These calculated values have been blurred a little, so none is exact.

Modelling the junction between β-Al<sub>x</sub>In<sub>1−x</sub>GaO<sub>3</sub> (x = 0.5) and β-(Al<sub>x</sub>Ga<sub>1−x</sub>)<sub>2</sub>O<sub>3</sub> (x = 0.375), strained to β-Ga<sub>2</sub>O<sub>3</sub> (001) (remark: this method failed a lab check: barrier for holes) with approximate dielectric-dependent hybrid + SOC, one finds that the hole barrier from the first layer into the second is 0.3 eV.
The approximate HSE06 + SOC functional places the hole barrier from the first layer into the second for the junction between GaP<sub>1−x</sub>Sb<sub>x</sub> (x = 0.3125) and In<sub>0.5</sub>Al<sub>0.375</sub>Ga<sub>0.125</sub>P, strained to GaAs (001) at about 0.8 eV.
Note on the junction between Al<sub>0.6875</sub>Ga<sub>0.3125</sub>As<sub>0.6875</sub>P<sub>0.3125</sub> and Zn<sub>0.8125</sub>Mg<sub>0.1875</sub>S<sub>0.25</sub>Se<sub>0.75</sub>, strained to GaAs (110): hole barrier from the first layer into the second with approximate HSE06 + SOC is about 0.9 eV.
Estimated hole barrier from the first layer into the second for the junction between In<sub>0.1875</sub>Ga<sub>0.8125</sub>As<sub>0.9375</sub>Sb<sub>0.0625</sub> and MgS<sub>1−x</sub>Se<sub>x</sub> (x = 0.3125), strained to MgS<sub>0.6875</sub>Se<sub>0.3125</sub> (110) (approximate HSE06 + SOC): 2.30 eV.
